Rough figures, taken from calculations and perturbed at random

- MoS2 (P63/mmc), Au migration by the interstitial mechanism, bulk 2H, charge +1: approximate DFT (r2SCAN) (remark: r2SCAN's barrier changed by -0.11 eV from the smaller supercell to the larger, so it may not be converged in the cell's size) migration energy in the (0 0 1) plane 0.57 eV
- baddeleyite-type HfO$_2$, Sr incorporated on the Hf sublattice: approximate hybrid DFT (HSE06) (remark: the host may rearrange around Sr_Hf(+2); the host may rearrange around Sr_Hf(+1)) (+/2+) CTL above the VBM 0.04 eV
- β-Si$_3$N$_4$, Zr incorporated on the Si sublattice: approximate hybrid DFT (HSE06) (remark: some electrons of Zr_Si(-2) may be the host's own) (2−/−) CTL above the VBM 4.77 eV
- wurtzite AlN, Fe interstitial migration, net charge 0, unpaired electrons: 2: approximate DFT (r2SCAN) (remark: 2 of the search's elastic bands or relaxations gave no result, which could hide a lower path) migration energy in the (0 0 1) plane 1.78 eV